Surrogate-model predictions for real and hypothetical materials (not calculations):

ML-HSE06 + SOC run on GaAs/ZnSSe (62.5% Se) (substrate: GaAs(110)) (remark: this method failed a lab check) finished: valence band offset ΔE_v (positive if lower in ZnS0.375Se0.625) = 1.09 eV